Machine-learning estimates, not calculations

| Formula | Method | Work of interfacial separation [J m⁻²] |
|---|---|---|
| Fd-3m Si(100) on Pnma SnS(100) | surrogate r2SCAN+rVV10 | 0.84 |